Er4PtSc12 (space group Im-3m) was studied in ML-r2SCAN, where its bulk modulus equals 55 GPa. the interface between Au₃Cu and ZnSe(110) was studied in ML-r2SCAN, where its energy per unit interface area equals 0.88 J/m². Within ML-r2SCAN, NaTaSiO5 (space group P21/c) is found to have a CBM effective mass of 1.37 m₀. Within ML-r2SCAN, a neutral Ni vacancy in Ni₃Sn₄ (space group C2/m) (under nickel-rich conditions) is found to have a defect formation enthalpy ΔH_f of 0.86 eV. Mn₃Sr deposited on amorphous Al₂O₃ was studied in ML-r2SCAN (remark: a learned potential made the glass), where its work of separation W_sep without relaxation equals 1.99 J/m². Rb₂Ge₂S₅ (space group C2/c) was studied in ML-HSE06, where its predicted band gap E_g equals 3.57 eV. (Al,Mo)O_x-inserted amorphous SiO₂/HfO₂ (inserted cations: 75% Al, 25% Mo) was studied in ML-r2SCAN (remark: a learned potential made the glass; this method failed a lab check; the HfO2 is largely crystalline), where its threshold voltage shift equals 0.130 V. Sb3O4F (space group Cc) was studied in ML-r2SCAN, where its CBM effective mass equals 1.42 m₀. Within ML-r2SCAN+rVV10, the MoNi₃As₃(001) surface (space group P1) is found to have an E_surf of 1.21 J/m². Within ML-r2SCAN, from the Fermi surface, CuSiBe₂ (space group Fm3̄m) is found to have an average plasma frequency of 8.40 eV. SrAl2Se4 (space group P21/c) was studied in ML-r2SCAN, where its κ_L (avg., isotopically pure, 300 K, r2SCAN-BTE) equals 0.82 W/m-K. Within ML-r2SCAN+U, the AlB₂O₄Cl(010) surface (space group P1̄) (from the bulk band edges) is found to have a VBM depth below vacuum of 8.38 eV. A (011)-oriented surface of antimony arsenide (SbAs) (space group P2/m) was studied in ML-r2SCAN+rVV10, where its E_surf equals 0.35 J/m². Zr₂ScB₁₄Mo₇Rh₈ (space group Pmmm) was studied in ML-r2SCAN, where its predicted band gap E_g equals 0.00 eV. Within ML-r2SCAN+rVV10, the Al₆InBi₄TeS₁₄(010) surface (space group Cmc2₁) is found to have an E_surf of 0.32 J/m². Ba5CoAg2 (space group C2221) was studied in ML-r2SCAN, where its ω_p equals 1.40 eV. Fe5(AsO4)2(As2O7)2 (space group P21) was studied in ML-r2SCAN+U, where its predicted band gap E_g equals 2.15 eV. Within ML-r2SCAN with HSE06's shift, amorphous In₅As₂₇Se₆₈ (at.%) (remark: a learned potential made the glass; this method failed a lab check) is found to have a predicted optical band gap E_g from the Tauc plot of 1.50 eV. LaYSn₂Se₂O₅ (space group P1) was studied in ML-DD-RSH-CAM with spin-orbit coupling, where its predicted band gap E_g equals 2.38 eV. Rh and Te on each other's sites in Y5RhTe4 (space group I4/mmm) (charge: 0) was studied in ML-r2SCAN, where its antisite pair formation energy (nearby sites) equals 1.88 eV. Within ML-r2SCAN, KNaF₂ (space group P4/nmm) is found to have a m_h* of 5.4 m₀. Within ML-r2SCAN+rVV10 with HSE06 band edges, the hexagonal GaN(101̄0)/cubic PbSe(100) interface is found to have a ΔE_v (film relative to the substrate) of -1.58 eV. Zn0.0625Cd0.9375Te/Zn0.25Mg0.75Te on CdTe(001) was studied in ML-HSE06 + spin-orbit coupling (remark: this method failed a lab check), where its ΔE_c (second layer relative to the first layer) equals 0.77 eV. Within ML-r2SCAN, a neutral O vacancy in NaLiV₄O₁₁ (space group R3̄) (under oxygen-rich conditions) is found to have a defect formation enthalpy ΔH_f of 2.37 eV. Within ML-r2SCAN+rVV10, the Ba₂MgAsP(001) surface (space group P1) is found to have a VBM depth below vacuum of 2.74 eV. Cu₃SbS₄ (space group R3m) was studied in ML-r2SCAN+rVV10, where its formation energy equals -0.26 eV/atom. InLa₅Sb₂Te₄ (space group P4/mmm) was studied in ML-r2SCAN+rVV10, where its formation energy equals -1.60 eV/atom. Within ML-RPBE, the Fe₄Zn₅(301) surface (space group I4/mmm) is found to have a DFT-RPBE adsorption energy E_ads of N of -0.19 eV. Within ML-r2SCAN, CdAl₂Ge₂ (space group P3̄m1) is found to have a bulk modulus of 64 GPa. largely disordered BeW on amorphous ZrO2 was studied in ML-r2SCAN (remark: a learned potential made the glass; this method failed a lab check), where its effective workfunction Φ_eff equals 3.89 eV. Ca₄InGa₂SnRu₄ (space group P4mm) was studied in ML-r2SCAN, where its formation energy equals -0.38 eV/atom. Within ML-HSE06, a Cl atom occupying an O lattice site in Ba₃Y₂O₆ (space group I4/mmm) (remark: further charges may be stable) is found to have an E(+/0) - E_VBM of 3.49 eV.